# Surrogate-model predictions for materials that may not exist (not calculations)

With ML-r²SCAN, we obtain for NiZr2GeSi (space group C2/m, No. 12) a r.m.s. Fermi speed of 2.7 ×10⁵ m/s.
With ML-r²SCAN, we obtain for Nb12MoAl3 (space group Pmmm) a r.m.s. Fermi speed of 2.5 ×10⁵ m/s.
With ML-r²SCAN, we obtain for RhNi3Zn3Ba (space group R-3m, No. 166) a r.m.s. Fermi speed of 3.3 ×10⁵ m/s.
Calculations on Rh6PtSb (space group C2/m) with ML-r²SCAN yield a r.m.s. Fermi speed of 2.4 ×10⁵ m/s.